Estimates, from a fitted model

# ML-estimated energy gap [electron-volts]; ML-estimated rigidity [GPa]; ML-estimated atomic volume Ω [Å³]; ML-estimated θ_D [K]
Ce0.95Gd0.05O2: 3.20 80 13.31 450
H6 Mn1 O7 P2: 5.72 17 10.09 380
Al1.73Sb0.27Te0.3: 1.12 27 23.2 300
Zn0.3Cd2.7As2: 0.28 21 24.6 190
K4HgSi3O: 1.19 13 28.7 220
Ho1 Li1 S2 (#225): 3.49 33 20.4 320
ScSb2NO5: 3.22 26 15.32 310
K1 O9 Pb1 Y5: 3.93 55 15.09 400
Ca1 Mn1 O6 Te2: 3.28 27 15.38 300
Cu1.222Ga4.437Al0.75Se7.591: 1.98 26 23.4 260
Cu2 O10 Te1 W2: 2.57 40 12.52 320
Eu2 O6 Sr1 Ti1: 3.08 77 13.16 430
Na1 O6 P2 Sb1: 3.97 20 14.58 320
La5Cu6.33S6.95Ru0.05O4: 1.99 41 17.22 310
Cd1 Cs2 Se6 Si2: 2.75 9 31.4 150
Ag1 Bi1 Pd1 S3: 0.77 17 21.3 180
Eu9H1.6K6.4BrO3: 0.92 10 33.7 170
C1 N2 O2 Y2 (#164): 4.77 31 14.00 370
CaMnGe1.9C0.1O6: 3.54 47 12.36 440
P-6m2 NbFeS4: 0.69 30 18.32 310
K0.16Na0.84SbSe2: 1.48 12 27.6 180
CaZnPdSe3O6: 2.27 23 15.73 280
CaI2O8: 3.45 28 14.10 320
LiMn3Al7O14: 5.20 80 9.96 690